Output of a DFT surrogate for real and hypothetical materials (not first-principles results):

When MgZnTeSe (#160) is calculated with ML-HSE06 hybrid DFT, the optical dielectric constant is 5.7.
We ran ML-r2SCAN meta-GGA on the (10-2) surface of BaScInWSe7 (P21/c) and found that its ionization potential (IP) is 5.5 eV.
When Ru solute in Ni at 400 K is calculated with ML-r2SCAN meta-GGA, the free energy of solute segregation to grain boundaries is -0.2 eV.
When magnesium cadmium telluride (Mg4CdTe5) (#4) is calculated with ML-r2SCAN meta-GGA, the optical dielectric constant is 5.4.
When BeAlVSiO4(PO4) (P3) is calculated with ML-r²SCAN+U, the valence-band hole effective mass is 34 m0.
We ran ML-HSE06 hybrid DFT on indium ruthenium chloride (InRuCl6) (#5) and found that its estimated bandgap energy is 1.9 eV.
We ran ML-r²SCAN+rVV10 with HSE06 band edges on Fm-3m BaF2(110) on Pn-3m Cu2O(111) and found that its valence band lineup (BaF2 measured from Cu2O) is -4.4 eV.
When F-43m InSb(110) on R-3m NaLuS2(0001) is calculated with ML-r²SCAN+rVV10 with HSE06 band edges, the valence band lineup (InSb measured from NaLuS2) is -0.1 eV.
When PbSi3 on amorphous HfO2 is calculated with ML-r2SCAN meta-GGA (remark: a learned potential made the glass; this method failed a lab check), the effective metal work function is 4.0 eV.
When Al on Ge's site in Ge2ON2 (Cmc21) is calculated with ML-r²SCAN with HSE06 band edges (remark: further charges may be stable), the transition level ε(-1/0) measured from the VBM is 1.4 eV.
We ran ML-r²SCAN and r²SCAN+rVV10 on lanthanum copper plutonium selenide (La3CuPuSe7) (#173) and found that its optical dielectric constant is 9.
When the (21-30) surface plane of Sr-Ag-Sn compound SrAgSn (#189) is calculated with ML-DFT (PBEsol), the surface energy is 0.8 J m-2.
When yttrium copper tin selenide (Y3CuSnSe7) (#173) is calculated with ML-r²SCAN+rVV10, the electron effective mass m* is 0.5 m0.
When chlorine at the selenium position in thallium platinum selenide (TlPt2Se3) (#164) is calculated with ML-HSE06 hybrid DFT (remark: further charges may be stable), the transition level ε(0/+1) measured from the VBM is 0.5 eV.
We ran ML-r²SCAN+rVV10 on the (001) surface plane of zinc titanium oxide (Zn3Ti2O7) (#139) and found that its ionization potential (IP) is 6.1 eV.
When melt-quenched amorphous 40.9Ta2O5·33Y2O3·26.1SiO2 is calculated with ML-r²SCAN with HSE06's shift (remark: a learned potential made the glass; this method failed a lab check), the estimated Tauc gap energy ET is 5.0 eV.